These calculated values have been blurred a little, so none is exact.

Checked the approximate HSE06 (+/0) thermodynamic transition level above the valence band edge for the N–vacancy pair (V_Si–N_Si) in diamond cubic Si and got about 0.5 eV.
In the approximate HSE06 description of substitutional Zr on the Al site paired with substitutional Be on the Al site (Zr_Al–Be_Al) in wurtzite AlN (P63mc), the (0/-) thermodynamic transition level above the valence band edge is about 4.95 eV.
The approximate r2SCAN functional places the (2+/+) thermodynamic transition level above the valence band edge for substitutional Sc on the Hf site paired with substitutional C on the O site (Sc_Hf–C_O) in monoclinic ordered Hf0.5Zr0.5O2 (Pc, an ordered alloy) at 2.63 eV.
The approximate HSE06 data give the (3-/4-) thermodynamic transition level above the valence band edge for substitutional W on the Hf site paired with substitutional Al on the Zr site (W_Hf–Al_Zr) in monoclinic ordered Hf0.5Zr0.5O2 (Pc, an ordered alloy) (remark: some electrons of Al_Zr–W_Hf(-4) may be the host's own) as about 5.74 eV.
What does approximate r2SCAN give for the (+/0) thermodynamic transition level above the valence band edge of substitutional Al on the Si site paired with substitutional Al on the Si site (Al_Si–Al_Si) in α-quartz SiO2? about 0.02 eV.
Approximate r2SCAN puts the (0/2-) thermodynamic transition level above the valence band edge for F on O's site next to Y on Zr's site in HfZrO4 (Pc, an ordered alloy) at 4.29 eV.
According to approximate PBE0, the (2+/+) thermodynamic transition level above the valence band edge for substitutional Sn on the Hf site paired with substitutional Mg on the Hf site (Sn_Hf–Mg_Hf) in monoclinic HfO2 (remark: the host may rearrange around Mg_Hf–Sn_Hf(+2); the host may rearrange around Mg_Hf–Sn_Hf(+1); a lower state of Mg_Hf–Sn_Hf(+1) may be missing) equals 0.58 eV.
Entry for substitutional N on the O site (N_O) in ferroelectric orthorhombic HfO2: approximate PBE0 (+/0) thermodynamic transition level above the valence band edge = 1.6 eV.
The approximate r2SCAN value of the (2+/+) thermodynamic transition level above the valence band edge for substitutional O on the As site paired with a Ga-on-As antisite (O_As–Ga_As) in zinc-blende GaAs (remark: at or just beyond a band edge in HSE06) is about -0.62 eV.
Result for an Y vacancy (V_Y) in cubic Y2O3, approximate r2SCAN level, (0/3-) thermodynamic transition level above the valence band edge: 1.07 eV.
If you need the (-/2-) thermodynamic transition level above the valence band edge for a H interstitial defect paired with an O vacancy (H_i–V_O) in m-HfO2, approximate HSE06 gives 5.28 eV.
The entry for N on O's site next to P on Si's site in HfSiO4 (I41/amd) records the approximate HSE06 (2+/+) thermodynamic transition level above the valence band edge as 0.95 eV.
The entry for an O vacancy paired with substitutional Zr on the Ga site (V_O–Zr_Ga) in monoclinic Ga2O3 records the approximate r2SCAN (+/0) thermodynamic transition level above the valence band edge as about 2.97 eV.
The entry for an O vacancy paired with substitutional Mg on the Sc site (V_O–Mg_Sc) in cubic Sc2O3 records the approximate HSE06 (+/0) thermodynamic transition level above the valence band edge as 3.86 eV.
